Surrogate-model predictions

compound, theory, remark, work of separation W_sep [J m⁻²]
TiC(001)/Ir(111) interface, estimated r2SCAN+rVV10, "this method has passed no lab check, and failed one on pairs that react", 3.47
hexagonal Tc(10-10)/hexagonal ZnO(10-10), estimated r2SCAN+rVV10, this method failed a lab check: work of separation, 2.23
LiCl(001)/Re(0001) interface, estimated r2SCAN+rVV10, this method failed a lab check: a work of adhesion's change between two substrates, 0.34
Ti-ended Ti2SC(0001)/Sc(0001) interface, estimated r2SCAN+rVV10, "this method has passed no lab check, and failed one on pairs that react", 3.37
Pnma LaLuO3(001) on F-43m ScNiSb(110), estimated r2SCAN+rVV10, -, 2.08
cubic ScPt3(100)/cubic NaF(100), estimated r2SCAN+rVV10, this method failed a lab check: work of separation, 0.61
orthorhombic HfSi(210)/cubic Nb3Pt(100), estimated r2SCAN+rVV10, -, 4.22
tetragonal Ti2N(110)/cubic PtAl(111), estimated r2SCAN+rVV10, -, 4.91
hexagonal Mo2GaC(0001)/orthorhombic Pd3Te2(010), estimated r2SCAN+rVV10, -, 3.44
tetragonal CuAl2(211)/tetragonal AuI(001), estimated r2SCAN+rVV10, this method failed a lab check: work of separation, 0.44
MgAl2O4(001)/Ce(111) interface, estimated r2SCAN+rVV10, this method failed a lab check: a work of adhesion's change between two substrates, 1.14
Pm-3m Ti3AlN(111) on P3121 GeO2(10-10), estimated r2SCAN+rVV10, this method failed a lab check: work of separation, 3.96
tetragonal NbP(001)/hexagonal NiAs(10-11), estimated r2SCAN+rVV10, -, 3.72
hexagonal Hf(0001)/cubic Yb(110), estimated r2SCAN+rVV10, -, 2.05
I4/mmm NbPd3(112) on I4/mmm Ba2PbO4(110), estimated r2SCAN+rVV10, this method failed a lab check: work of separation, 2.87
B2 ThTe(111)/high-temperature BaGeO3(001), estimated r2SCAN+rVV10, this method failed a lab check: work of separation, 1.41
hexagonal BN(0001)/trigonal MgAl2C2(10-11), estimated r2SCAN+rVV10, -, 0.36
CsCl-type TbMg(100)/tetragonal Cu2ZnGeS4(110), estimated r2SCAN+rVV10, this method failed a lab check: work of separation, 3.29
orthorhombic Zn2SnO4(010) [spinel (110)]/orthorhombic AgCuS(010), estimated r2SCAN+rVV10, -, 0.98
Cmcm ScSi(010) on P-3m1 PdTe2(0001), estimated r2SCAN+rVV10, -, 1.69
tetragonal TiAl(001)/orthorhombic RbO(013), estimated r2SCAN+rVV10, this method failed a lab check: work of separation, 0.39
cubic Laves phase PrMg2(110)/zinc-blende BN(110), estimated r2SCAN+rVV10, this method failed a lab check: work of separation, 1.63
Fd-3m Ti2C(111) on Pm-3m CsBr(110), estimated r2SCAN+rVV10, this method failed a lab check: work of separation, 0.71
Pnma TiSi(110) on I4/mmm Ba4Sb2O(001), estimated r2SCAN+rVV10, this method failed a lab check: work of separation, 0.97